## β-ThCl4(001) covered by orthorhombic LaRh(001)
ML-r2SCAN+rVV10 with HSE06 band edges results
remark: this method failed a lab check
n-type barrier height: 0.69 eV

## TiO2(101) [P4_2/mnm] covered by orthorhombic NiGe(101)
ML-r2SCAN+rVV10 with HSE06 band edges results
remark: this method failed a lab check
n-type barrier height: 0.54 eV

## I4/mmm ZrH2(101) on P63/mmc CuScO2(11-20)
ML-r2SCAN+rVV10 with HSE06 band edges results
remark: this method failed a lab check
n-type barrier height: 1.51 eV

## cubic TbNiSb(110) covered by cubic FeCo(110)
ML-r2SCAN+rVV10 with HSE06 band edges results
remark: this method failed a lab check; 4f levels left out
n-type barrier height: 0.09 eV

## I4/mcm CuAl2(110) on P2/c ScTaO4(010)
ML-r2SCAN+rVV10 with HSE06 band edges results
remark: this method failed a lab check
n-type barrier height: 0.82 eV

## rhombohedral LaAlO3(11-20) covered by hexagonal Zr(10-11)
ML-r2SCAN+rVV10 with HSE06 band edges results
remark: this method failed a lab check
n-type barrier height: 0.80 eV

## Fd-3m TiW(100) [bcc (100)] on Pna21 ZnSiN2(010)
ML-r2SCAN+rVV10 with HSE06 band edges results
remark: this method failed a lab check
n-type barrier height: 2.05 eV

## SiC(110) [F-43m] covered by hcp Tl(0001)
ML-r2SCAN+rVV10 with HSE06 band edges results
remark: this method failed a lab check
n-type barrier height: 0.64 eV

## orthorhombic Ag2GeS3(100) covered by cubic NbN(100)
ML-r2SCAN+rVV10 with HSE06 band edges results
remark: this method failed a lab check
n-type barrier height: 0.23 eV

## orthorhombic Ag2BaSnS4(001) covered by L12 NbRh3(100)
ML-r2SCAN+rVV10 with HSE06 band edges results
remark: this method failed a lab check
n-type barrier height: 1.01 eV

## Pm-3n Nb3Pt(110) on R-3m Bi2Te3(0001)
ML-r2SCAN+rVV10 with HSE06 band edges results
remark: this method failed a lab check
n-type barrier height: -0.48 eV

## orthorhombic RuSb2(010) covered by L12 ThRh3(110)
ML-r2SCAN+rVV10 with HSE06 band edges results
remark: this method failed a lab check
n-type barrier height: -0.06 eV

## Fm-3m Co2FeAl(111) on I4/mmm Ba4Sb2O(001)
ML-r2SCAN+rVV10 with HSE06 band edges results
remark: this method failed a lab check
n-type barrier height: 0.07 eV

## tetragonal CdAs2(100) covered by cubic ThN(100)
ML-r2SCAN+rVV10 with HSE06 band edges results
remark: this method failed a lab check
n-type barrier height: 0.07 eV

## triclinic HfZrO4(001) [baddeleyite (001)] covered by cubic Mo3Ge(100)
ML-r2SCAN+rVV10 with HSE06 band edges results
remark: this method failed a lab check
n-type barrier height: 1.36 eV

## trirutile ZnSb2O6(101) covered by cubic CoSi(111)
ML-r2SCAN+rVV10 with HSE06 band edges results
remark: this method failed a lab check
n-type barrier height: -0.20 eV

## tetragonal SnO(001) covered by bcc Li(100)
ML-r2SCAN+rVV10 with HSE06 band edges results
remark: this method failed a lab check
n-type barrier height: -0.24 eV

## brownmillerite-type Ca2Al2O5(010) covered by AuCu3-type TmIn3(110)
ML-r2SCAN+rVV10 with HSE06 band edges results
remark: this method failed a lab check; 4f levels left out
n-type barrier height: 1.25 eV

## cubic AlSb(100) covered by cubic TbHg(100)
ML-r2SCAN+rVV10 with HSE06 band edges results
remark: this method failed a lab check; 4f levels left out
n-type barrier height: 0.84 eV

## cubic Bi4Si3O12(100) covered by fcc Cu(100)
ML-r2SCAN+rVV10 with HSE06 band edges results
remark: this method failed a lab check
n-type barrier height: 2.10 eV

## Fm-3m Ir(100) on Pnma Ba3GeO(010)
ML-r2SCAN+rVV10 with HSE06 band edges results
remark: this method failed a lab check
n-type barrier height: 0.89 eV

## orthorhombic Na2PtO2(001) covered by rutile RuO2(100)
ML-r2SCAN+rVV10 with HSE06 band edges results
remark: this method failed a lab check
n-type barrier height: 2.52 eV

## orthorhombic YCuS2(100) covered by pyrite-type PdAs2(100)
ML-r2SCAN+rVV10 with HSE06 band edges results
remark: this method failed a lab check
n-type barrier height: 1.32 eV

## cubic CoAl2O4(100) covered by orthorhombic Cr3C2(001)
ML-r2SCAN+rVV10 with HSE06 band edges results
remark: this method failed a lab check
n-type barrier height: 2.74 eV